Machine-learning estimates, not calculations

According to ML-r2SCAN, interstitial Al with charge +1 in HfO2 (space group P21/c) (monoclinic) has a rate-limiting migration barrier of 2.54 eV.
At the surrogate HSE06 level, Mo migration by the interstitial mechanism in Al2O3 (space group C2/m) (θ-phase, charge +6) shows a migration barrier of 2.58 eV.
According to surrogate r2SCAN, W on Si moving with a neighbouring V_Si in fluorite-type CoSi2 has a migration energy of 2.16 eV.
At the ML-predicted r2SCAN level, the interstitial As atom [0] in ZnTe (space group F-43m) (zinc-blende) shows a rate-limiting migration barrier of 0.36 eV.
According to ML-predicted HSE06, vacancy-mediated Zr_Be (V_Be partner) with charge -2 in BeO (wurtzite) has a long-range migration barrier of 2.42 eV.
At the ML-predicted r2SCAN level, interstitial H diffusion in TiO2 (space group P42/mnm) (rutile, charge -1) shows a kinetic barrier to long-range diffusion of 0.72 eV.
At the estimated r2SCAN level, the P interstitial carrying total charge -1 in CdTe (space group F-43m) (zinc-blende) shows a rate-limiting migration barrier of 0.71 eV.
At the ML-predicted HSE06 level, the 0 state of N_i in Si (diamond-cubic) shows a migration barrier of 1.12 eV.